Surrogate-model predictions

ML-estimated HSE06 run on monoclinic HfO2, V_Hf defect and one Li atom in place of a host Hf atom side by side (remark: shallow levels aren't counted) finished: E(-4/-5) − E_VBM = 2.56 eV
estimated HSE06 run on 4H-SiC (P63mc), 1NN complex of Al at a site normally held by C with one Al atom in place of a host C atom (remark: shallow levels aren't counted) finished: +2/+1 level relative to the VBM = 0.66 eV
surrogate HSE06 run on wurtzite BeO (P63mc), O monovacancy next to substitutional As on the O site (remark: shallow levels aren't counted) finished: E(+3/+2) − E_VBM = 1.3 eV
ML-predicted HSE06 run on beta-Ga2O3 (C2/m), complex of a K interstitial and an O interstitial (remark: shallow levels aren't counted) finished: thermodynamic charge transition level (+1/-1) from the valence band = 2.67 eV
ML-estimated HSE06 run on zinc-blende GaAs (F-43m), O at an interstitial site paired with substitutional Na on the Ga site at nearest-neighbour distance (remark: shallow levels aren't counted) finished: location of ε(0/-1) above the valence band edge = 0.33 eV
surrogate HSE06 run on wurtzite GaN, Ca_Ga-Te_N pair (remark: shallow levels aren't counted) finished: transition level above valence band (+3/+2) = 0.35 eV
estimated HSE06 run on rutile TiO2, Cl on O's site next to In on Ti's site (remark: shallow levels aren't counted) finished: ε(+4/+2) referenced to the valence band edge = 0.37 eV
ML-HSE06 run on tetragonal SrTiO3, complex of Zr on the Ti sublattice and a single O atom replacing Sr at nearest-neighbour separation (remark: shallow levels aren't counted) finished: thermodynamic -2/-3 level above the valence band = 3.23 eV
ML-estimated HSE06 run on zircon, ZrSiO4, nearest-neighbour pair of the V_Si defect and a vacancy left by a missing Zr atom (remark: shallow levels aren't counted) finished: +1/0 ionization level above the VBM = 0.93 eV
estimated HSE06 run on monoclinic ZrO2 (P21/c), Ge_Zr substitution next to tellurium replacing an oxygen atom (remark: shallow levels aren't counted) finished: transition level above valence band (+8/+6) = 0.1 eV
ML-predicted HSE06 run on zinc-blende InP (F-43m), nearest-neighbour pair of the Al-on-In substitution and C at a site normally held by In (remark: shallow levels aren't counted) finished: location of ε(+1/-1) above the valence band edge = 1.29 eV
surrogate HSE06 run on MgO (Fm-3m), Ga in place of one Mg atom next to a Hf_Mg substitution (remark: shallow levels aren't counted) finished: transition level above valence band (0/-1) = 6.15 eV
estimated HSE06 run on zinc-blende ZnSe (F-43m), nearest-neighbor pair of zirconium replacing a zinc atom and substitutional oxygen on the selenium sublattice (remark: shallow levels aren't counted) finished: thermodynamic +2/+1 level above the valence band = 1.74 eV
ML-HSE06 run on wurtzite AlN (P63mc), single Al atom replacing N in the first coordination shell of Ca on the Al sublattice (remark: shallow levels aren't counted) finished: ε(+1/0) referenced to the valence band edge = 3.53 eV
ML-predicted HSE06 run on wurtzite ZnO (P63mc), Sc substituting for Zn beside Ge substituting for Zn (remark: shallow levels aren't counted) finished: thermodynamic +3/+2 level above the valence band = 1.89 eV
estimated HSE06 run on sinoite (Si2N2O), V_Si-H_i complex (remark: shallow levels aren't counted) finished: ε(-1/-2) − E_V = 2.89 eV
ML-HSE06 run on diamond cubic Si, vanadium in an interstitial position next to a substitutional S dopant (remark: shallow levels aren't counted) finished: ε(0/+1) − E_v = 0.92 eV
ML-HSE06 run on alpha-Al2O3, nearest-neighbor pair of an extra, interstitial sodium atom and substitutional yttrium on the aluminum sublattice (remark: shallow levels aren't counted) finished: location of ε(+1/-1) above the valence band edge = 7.31 eV
ML-estimated HSE06 run on C (Fd-3m), interstitial F next to interstitial Fe (remark: shallow levels aren't counted) finished: E(0/-1) − E_VBM = 4.8 eV
estimated HSE06 run on rutile GeO2 (P42/mnm), Fe_Ge-Ga_Ge pair (remark: shallow levels aren't counted) finished: position of the 0/-1 level above the VBM = 1.17 eV
surrogate HSE06 run on cubic BN, W at a site normally held by B as a nearest neighbour of W at a site normally held by B (remark: shallow levels aren't counted) finished: transition level above valence band (0/-1) = 4.9 eV
ML-HSE06 run on quartz (SiO2) (P3221), Y atom occupying a Si site beside Y in place of one Si atom (remark: shallow levels aren't counted) finished: transition level above valence band (-1/-2) = 3.65 eV
surrogate HSE06 run on bixbyite Sc2O3, La_Sc-Cl_i pair (remark: shallow levels aren't counted) finished: (+2/+1) level measured from the valence band maximum = 0.42 eV
ML-estimated HSE06 run on tungstenite (WS2) (P63/mmc), complex of Si in place of one W atom and Sn on the W site (remark: shallow levels aren't counted) finished: transition level above valence band (0/-1) = 0.09 eV
ML-predicted HSE06 run on hexagonal La2O3, As on the O site next to a N atom at an interstitial site (remark: shallow levels aren't counted) finished: position of the +6/+4 level above the VBM = 1.42 eV
ML-predicted HSE06 run on bixbyite Y2O3, single Cd atom replacing Y as a nearest neighbour of a vacancy left by a missing O atom (remark: shallow levels aren't counted) finished: transition level for 0/-1 relative to the VBM = 4.14 eV
estimated HSE06 run on hafnon, HfSiO4, 1NN complex of an extra Na atom between lattice sites with the B_Si substitutional defect (remark: shallow levels aren't counted) finished: E(+1/0) − E_VBM = 0.79 eV
ML-estimated HSE06 run on HfZrO4 (Pc), W_Hf substitutional defect as a nearest neighbour of a vacant Zr site, an ordered alloy (remark: shallow levels aren't counted) finished: (-4/-5) level measured from the valence band maximum = 5.27 eV
surrogate HSE06 run on bixbyite In2O3, single K atom replacing In and a single Ca atom replacing In on neighbouring sites (remark: shallow levels aren't counted) finished: transition level above valence band (0/-1) = 1.04 eV
surrogate HSE06 run on zinc-blende GaSb (F-43m), S on Sb's site next to interstitial K (remark: shallow levels aren't counted) finished: ε(+2/0) referenced to the valence band edge = 0.42 eV